(001) C$_{14}$H$_{20}$CoSi$_{2}$ surface (P2$_{1}$, No. 4) / ML-r2SCAN+rVV10 / surface formation energy: 0.09 J/m²
BiO$_{2}$ScSe (Cmcm, No. 63) / ML-r2SCAN meta-GGA / predicted energy band gap: 1.83 eV
MgO$_{32}$Sr$_{3}$V$_{12}$ (C2/m, No. 12) / ML-r2SCAN+U and HSE06 / static ε$_{r}$: 13.2
Ag$_{2}$Cu$_{7}$Sr$_{3}$ (R$\bar{3}$m, No. 166) / ML-r2SCAN meta-GGA / plasma energy ħω_p: 4.18 eV
CCe$_{2}$O$_{5}$ (Cmcm, No. 63) / ML-r2SCAN meta-GGA / high-frequency dielectric constant ε$_{∞}$ (r2SCAN): 4.17
film of CaBr$_{2}$(100) (Pnnm) on Si$_{3}$N$_{4}$(11$\bar{2}$0) (P6$_{3}$/m) / ML-r2SCAN+rVV10 with HSE06 band edges / VBO (CaBr$_{2}$ − Si$_{3}$N$_{4}$): 0.10 eV
CaMnF6 (Fm-3m) / ML-r2SCAN+U / predicted energy band gap: 4.00 eV
FeO$_{5}$PZn (Cc, No. 9) / ML-r2SCAN+U (remark: without LO-TO splitting) / ω$_{max}$(Γ): 1087 1/cm
junction between Ba$_{0.5}$Ca$_{0.5}$Hf$_{0.25}$Sn$_{0.75}$O$_{3}$ and AgNbO$_{3}$, strained to KNbO$_{3}$ (001) / an ML model of a dielectric-dependent hybrid + SOC (remark: this method failed a lab check) / CBO (AgNbO$_{3}$ − Ba$_{0.5}$Ca$_{0.5}$Hf$_{0.25}$Sn$_{0.75}$O$_{3}$): -1.66 eV
(110) O$_{2}$Pr surface (C2/m, No. 12), from the bulk band edges / ML-r2SCAN meta-GGA (remark: 4f levels left out) / ionization potential: 4.81 eV
P4/nmm CaHI(001) on Cmce Bi2TeO6(010) / ML-r2SCAN+rVV10 (remark: this method failed a lab check) / W$_{sep}$: 0.30 J/m²
ordered Ga$_{2}$Te$_{2.5}$S$_{0.5}$ (Pmm2, No. 25) / ML-r2SCAN+rVV10 (remark: without LO-TO splitting) / ω$_{max}$(Γ): 344 1/cm